Compound & Symmetry & Theory & Cohesive energy per atom with spin-orbit coupling (SOC) [eV/atom] \\
\hline
Au$_{14}$TaZn & P4/mmm, tetragonal & ML-DFT (r2SCAN) & 3.8 \\
B$_5$Hf$_{10}$Ta$_2$W$_3$ & Cmcm, orthorhombic & ML-DFT (r2SCAN) & 6.9 \\
Br$_2$O$_5$Sb$_4$ & P2$_1$/c, monoclinic & ML-r²SCAN+rVV10 & 3.8 \\
AlPd$_4$Pt$_4$ & I4/mmm, tetragonal & ML-DFT (r2SCAN) & 4.9 \\
La$_4$N$_3$Se & P6$_3$/mmc, hexagonal & ML-DFT (r2SCAN) & 5.8 \\
N$_2$O$_5$ & P6$_1$22, hexagonal & ML-DFT (r2SCAN) & 3.5 \\
Ga$_2$W & P$\bar{3}$, trigonal & ML-DFT (r2SCAN) & 4.3 \\
BaBi$_2$FeIr & I$\bar{4}$m2, tetragonal & ML-DFT (r2SCAN) & 3.6 \\
Be$_2$CoCr$_4$Se$_{12}$Sn$_2$ & Cm, monoclinic & ML-DFT (r2SCAN) & 3.6 \\
Cl$_{16}$I$_2$K$_2$Si$_3$Ta & I4/mmm, tetragonal & ML-r²SCAN+rVV10 & 3.5 \\
Dy$_{15}$In$_3$Rh$_{14}$Sb$_2$Sn$_9$ & P31m, trigonal & ML-DFT (r2SCAN) & 5.0 \\
N2Se3 & R-3m & ML-r²SCAN+rVV10 & 3.1 \\